Machine-learning estimates, not calculations

RbTmS2(0001) (R-3m) grown on RbSmO2(10-14) (R-3m)
functional: ML-r2SCAN+rVV10
work of separation W_sep: 0.4 J m⁻²

ScGe(111) (Cmcm) grown on Nb3S4(11-20) (P63/m)
functional: ML-r2SCAN+rVV10
work of separation W_sep: 1.4 J m⁻²

BaMoO3(100) (Pm-3m) grown on TiSi2(010) (Fddd)
functional: ML-r2SCAN+rVV10
work of separation W_sep: 2.4 J m⁻²

BaPd(010) (Cmcm) grown on SrMg2Bi2(10-11) (P-3m1)
functional: ML-r2SCAN+rVV10
remark: this method failed a lab check: work of separation
work of separation W_sep: 0.8 J m⁻²